Gd2O2Se (I4/mmm), at 300 K by ML-r²SCAN -> phonon thermal conductivity of the isotopically pure crystal 7.0 W/(m·K)
GaOBr (#15), at 300 K by ML-r2SCAN+U -> phonon thermal conductivity of the isotopically pure crystal 3.6 W/(m·K)
RuSn7O16 (#71), at 300 K by ML-r²SCAN -> phonon thermal conductivity of the isotopically pure crystal 35 W/(m·K)
GaSiO3 (#162) by ML-r2SCAN+rVV10 -> Tr(κL)/3 of the isotopically pure material at 300 K (BTE, r2SCAN functional) 47 W/(m·K)
Pb2OF2 (#72), at 300 K by ML-r2SCAN+rVV10 -> phonon thermal conductivity of the isotopically pure crystal 1.44 W/(m·K)
palmierite-type Ba3(PO4)2, at 300 K by ML-r²SCAN -> phonon thermal conductivity of the isotopically pure crystal 1.98 W/(m·K)
Cr(SO4)F (#15), at 300 K by ML-r2SCAN+U -> phonon thermal conductivity of the isotopically pure crystal 5.9 W/(m·K)
SnSeS (#14) by ML-r2SCAN+rVV10 -> Tr(κL)/3 of the isotopically pure material at 300 K (BTE, r2SCAN functional) 1.31 W/(m·K)
NiCoP2O7 (#5), at 300 K by ML-r2SCAN+U -> phonon thermal conductivity of the isotopically pure crystal 2.06 W/(m·K)
Cu5(BO3)Se (#62), at 300 K by ML-r²SCAN -> phonon thermal conductivity of the isotopically pure crystal 0.86 W/(m·K)
SrCu2O2 (I-4) by ML-r²SCAN -> Tr(κL)/3 of the isotopically pure material at 300 K (BTE, r2SCAN functional) 1.53 W/(m·K)
Ca2TeSe (R3m) by ML-r2SCAN+rVV10 -> Tr(κL)/3 of the isotopically pure material at 300 K (BTE, r2SCAN functional) 2.57 W/(m·K)
ZnIr2S4 (#227), at 300 K by ML-r²SCAN -> phonon thermal conductivity of the isotopically pure crystal 32.2 W/(m·K)
LuNbSe4 (C2/c), at 300 K by ML-r²SCAN -> phonon thermal conductivity of the isotopically pure crystal 1.91 W/(m·K)
SrSeO3 (#14) by ML-r²SCAN -> Tr(κL)/3 of the isotopically pure material at 300 K (BTE, r2SCAN functional) 2.40 W/(m·K)
Ca6CdMnO8 (P-31c), at 300 K by ML-r2SCAN+U -> phonon thermal conductivity of the isotopically pure crystal 5.5 W/(m·K)
CdSr2O3 (#9), at 300 K by ML-r²SCAN -> phonon thermal conductivity of the isotopically pure crystal 4.9 W/(m·K)
SrZnAsF (#129) by ML-r²SCAN -> Tr(κL)/3 of the isotopically pure material at 300 K (BTE, r2SCAN functional) 4.4 W/(m·K)
C15H14O7 (P21) by ML-r²SCAN -> Tr(κL)/3 of the isotopically pure material at 300 K (BTE, r2SCAN functional) 1.06 W/(m·K)
Co4InO8 (#12), at 300 K by ML-r2SCAN+U -> phonon thermal conductivity of the isotopically pure crystal 28.1 W/(m·K)
CePu3Mg6Zn2S16 (#12) by ML-r²SCAN -> Tr(κL)/3 of the isotopically pure material at 300 K (BTE, r2SCAN functional) 2.39 W/(m·K)
SrNd3Sn3TaO14 (#152), temperature: 300 by ML-r²SCAN -> Tr(κL)/3 of the isotopically pure material at 300 K (BTE, r2SCAN functional) 2.03 W/(m·K)
Ba2AgTaO6 (Fm-3m), at 300 K by ML-r²SCAN -> phonon thermal conductivity of the isotopically pure crystal 4.8 W/(m·K)
Li3SbS3 (#198), at 300 K by ML-r2SCAN+rVV10 -> phonon thermal conductivity of the isotopically pure crystal 0.99 W/(m·K)
LaAuO3 (#9) by ML-r²SCAN -> Tr(κL)/3 of the isotopically pure material at 300 K (BTE, r2SCAN functional) 6.0 W/(m·K)
ThVN3 (#15), temperature: 300 by ML-r²SCAN -> Tr(κL)/3 of the isotopically pure material at 300 K (BTE, r2SCAN functional) 3.5 W/(m·K)
Ge2Te3 (#5), temperature: 300 by ML-r2SCAN+D4 -> Tr(κL)/3 of the isotopically pure material at 300 K (BTE, r2SCAN functional) 0.51 W/(m·K)
C22H30O6S2 (#2), temperature: 300 by ML-r²SCAN -> Tr(κL)/3 of the isotopically pure material at 300 K (BTE, r2SCAN functional) 1.45 W/(m·K)
Sr2SnO2Se2 (C2/m), at 300 K by ML-r²SCAN -> phonon thermal conductivity of the isotopically pure crystal 3.3 W/(m·K)
KHoF4 (#62), at 300 K by ML-r²SCAN -> phonon thermal conductivity of the isotopically pure crystal 2.51 W/(m·K)
Ca4PH2N (#129), at 300 K by ML-r2SCAN+rVV10 -> phonon thermal conductivity of the isotopically pure crystal 5.8 W/(m·K)
Ba2RuF8 (#36), at 300 K by ML-r²SCAN -> phonon thermal conductivity of the isotopically pure crystal 0.87 W/(m·K)